Estimates for ideal, clean interfaces

[surrogate r²SCAN+rVV10] cubic niobium nitride (100)/hexagonal carbon(0001) stack: interface separation energy = 0.6 J m-2
[surrogate r²SCAN+rVV10] Pnma ZrPtGe(001) on Cmcm YSi(010): interface separation energy = 3.21 J m-2